To the reader: each result here is what a machine-learned model estimates the named functional would give, not a calculation or measurement. Some random noise has been added.

ML-estimated HSE06 puts the attachment energy (one extra neutral interstitial joining a neutral cluster, positive if bound) for one Mn atom in an interstitial position attached to a vacancy with three Be on neighbouring lattice sites in germanium at 2.4 eV.
With the ML-estimated r2SCAN functional, the work of separation (relaxed, with the impurity staying on whichever surface gives the lower energy) for Pt(001) bonded to Re-ended ReB2(0001) (rhenium diboride structure) with B impurities at 1.4e15 cm⁻² in between (remark: not checked against measurements) works out to 4.2 J/m2.
The ML-estimated r2SCAN+rVV10 number for the relaxed work of separation (cost per unit area of detaching the film, with the impurity on the more favourable face) of a layer of Sn(100) on a substrate of scheelite-type HfGeO4(001) with F at 2.1 atoms per nm² sandwiched between them (remark: this method failed a lab check: a work of adhesion's change between two substrates) is about 0.8 J/m2.
With ML-estimated HSE06, the defect-pair binding energy for Fe at a site normally held by Ge with substitutional Pt on the Ge site as its nearest neighbour in SiGe, ordered as zinc blende (the real alloy is random) (remark: all defects neutral) is 0.3 eV.
Evaluating the relaxed film-substrate work of separation for Ag(111) in contact with HfO2(101) (tetragonal zirconia structure) across an interface containing 8.9e14 atoms/cm² of F (remark: not checked against measurements) with ML-estimated r2SCAN gives 1.28 J/m².
The ML-estimated HSE06 number for the defect-pair binding energy (all species neutral, positive for attraction) of substitutional S on the C site in the first coordination shell of an extra Au atom between lattice sites in diamond is 1.1 eV.
The predicted segregation energy (final minus initial energy as the dopant leaves the semiconductor interior for the best interface site) for an extra Ti atom between lattice sites at the Sc/Ge(001) interface (remark: an idealized interface), using ML-estimated r2SCAN, is -1.3 eV.
Here the pair binding energy (neutral charge states, negative if unbound) for a defect pair in ZnSe with the Ag_i defect next to substitutional P on the Se site is given by ML-estimated HSE06 as 2.3 eV.
What does ML-estimated HSE06 give for the capture energy (drop in energy on adding one neutral interstitial to the neutral cluster) of the F interstitial held at a complex of one vacancy and three S on adjoining lattice sites in Ge (Fd-3m)? 1.97 eV.
For a pair of adjacent defects in Si comprising Pd occupying one Si site and a single Mo atom replacing Si, ML-estimated HSE06 gives the pair dissociation energy (energy needed to split the neutral pair into isolated neutral defects) as 0.6 eV.
In the case of a complex of the Sr_Si substitutional defect and Pt on the Si sublattice at nearest-neighbour separation in SiGe, the neutral binding energy (referenced to the two isolated neutral defects, positive if pairing is favoured) from ML-estimated HSE06 is 1.1 eV.
ML-estimated HSE06 puts the binding energy (drop in energy from two distant neutral defects to one neutral pair) for the In_Si substitutional defect paired with the Ag interstitial at nearest-neighbour distance in SiGe (F-43m) at 1.35 eV.
For a system consisting of Bi substituting for O paired with one Ti atom in an interstitial position at nearest-neighbour distance in rutile GeO2 (remark: all defects neutral), the ML-estimated HSE06 defect-pair binding energy is about 0.5 eV.
Evaluating the relaxed separation energy per unit area for the Ba(110)/Ta2C(01-11) (anti-CdI2 structure) interface after the addition of 13.6 atoms/nm² of H (remark: not checked against measurements) with ML-estimated r2SCAN gives 2.21 J/m².
According to ML-estimated r2SCAN+rVV10, the relaxed work of separation (cost per unit area of detaching the film, with the impurity on the more favourable face) for Pt(001) in contact with SrF2(111) (fluorite structure) across an interface containing H at a coverage of 0.13 ML (remark: this method failed a lab check: a work of adhesion's change between two substrates) equals 0.5 J/m².
ML-estimated HSE06 puts the defect-pair binding energy for an added Zr atom on top of the layer as a nearest neighbour of an added Ta atom on top of the layer in monolayer WS2 (remark: all defects neutral) at about 3.2 eV.
